| compound | functional | remark | static relative permittivity εr |
|---|---|---|---|
| glassy Hf–Si–O–N (21.4 at.% Hf, 12.6 at.% Si, 62 at.% O and 4 at.% N) | ML-DFT (r2SCAN) | a learned potential made the glass | 12 |